compound; symmetry; system; theory; remark; result
CaMgH4N; P21; -; ML-GW (G0W0@r2SCAN); -; estimated electronic band gap 5.18 eV
TaC(100)–ML MoSi2N4 interface; -; -; ML-r2SCAN+rVV10 with HSE06 band edges; this method failed a lab check; φBn 0.01 eV
Rb2TiV2O8; P-3; -; ML-HSE; -; estimated electronic band gap 4.46 eV
Sc2Pd3; P4/mmm; -; ML-r²SCAN; -; E_form -0.89 eV per atom
MgCuNb4O12; P1; -; ML-r2SCAN+U; -; effective mass of electrons 9.9 mₑ
V5Mn6Si; Cmmm; -; ML-r²SCAN; -; unscreened plasma frequency 3.38 eV
MnSb/amorphous HfO2 interface; -; -; ML-r²SCAN; a learned potential made the glass; W_sep (unrelaxed) 0.30 J m-2
amorphous Si61Mg20P19 oxide; -; -; ML-r2SCAN+rVV10; a learned potential made the glass; modulus of elasticity 66 GPa
TiSe2(0001) [P-3m1]/MgO2H2(0001) [P-3m1]; -; -; ML-r2SCAN+rVV10; this method failed a lab check; work of separation W_sep 0.29 J m-2
InLa3S6; P21/m; pair of In_La and La_In antisite defects, charge: 0; ML-r2SCAN+rVV10; -; formation energy of a close antisite pair 1.33 eV
BaSrTe2O2N4; Pc; -; ML-r2SCANh; -; E_form -0.91 eV per atom
Mn3Pd/amorphous Al2O3 interface; -; -; ML-r²SCAN; a learned potential made the glass; W_sep (unrelaxed) 1.35 J m-2
amorphous Ta56Hf35K9 oxide; -; -; ML-r2SCAN with HSE06's shift; "a learned potential made the glass; this method failed a lab check"; estimated Tauc band gap 4.82 eV
Si–Sr–O–N glass (34.9 at.% Si, 3 at.% Sr, 40.3 at.% O and 21.7 at.% N); -; -; an ML model of a learned potential; -; mass density (ρ) 2.75 g cm⁻³
NaLaSn; Imm2; -; ML-r2SCAN+rVV10; -; elastic shear modulus 25.4 GPa
Os(0001) in contact with Zr-terminated SrZrO3(010); -; -; ML-r2SCAN+rVV10 with HSE06 band edges; -; φBn 2.26 eV
ScPtAl2; Cmcm; -; ML-r²SCAN; -; unscreened plasma frequency 4.14 eV
LaAg(CO3)2; C2/c; -; ML-r²SCAN; -; E_form -1.93 eV per atom
CsUF6 (11-20); R-3; -; ML-RPBE; -; ΔE_S (RPBE) 1.11 eV
CoGe2(110) [Cmce]/Ba2ZnO3(001) [C2/c], lattice match 2; -; -; ML-r2SCAN+rVV10; this method failed a lab check; work of separation W_sep 1.29 J m-2
BaNd2CoS5; I4/mcm; -; ML-r2SCAN and PBEsol+U; -; high-frequency dielectric constant 8.1
KCaBiUO7 (121); P21/m; -; ML-r²SCAN; -; ionization potential (IP) 6.10 eV
Li6GeP7Ir4; Cmcm; -; ML-r²SCAN; -; E_form -0.68 eV per atom
Pd3S(001) [Cmcm]/ScNi2(111) [Fd-3m]; -; -; ML-r2SCAN+rVV10; this method failed a lab check; work of separation W_sep 3.93 J m-2
amorphous As22Te20S26Se32; -; -; ML-r2SCAN with HSE06's shift; "a learned potential made the glass; this method failed a lab check"; estimated Tauc band gap 1.18 eV
Ni2CrSe4; C2/m; pair of Ni_Cr and Cr_Ni antisite defects, charge: 0; ML-r²SCAN; -; formation energy of a close antisite pair 0.33 eV
Na3O(NO2); I4cm; interstitial Na; ML-DD-RSH-CAM; further charges may be stable; ε(+/0) − Ev 3.55 eV
CaCuSi2P3; P21/m; vacancy on the Cu sublattice; ML-r2SCAN with HSE06 band edges; further charges may be stable; ε(0/-) − Ev 0.00 eV
ScAg3In2; P63/mmc; -; ML-r²SCAN; -; E_form -0.18 eV per atom
Ge2BBi; P42nm; -; ML-HSE; -; estimated electronic band gap 0.00 eV
TiN/AlAs(001); -; -; ML-r²SCAN; -; γ_int 1.70 J m-2
Ca3Al5BTe3O17; P-1; -; ML-HSE; -; high-frequency dielectric constant 3.16